# Output of a DFT surrogate for real and hypothetical materials (not calculations)

[ML-r²SCAN+rVV10] LiTlThS3 (Cmcm, No. 63): distance to the next valence band = 0.12 eV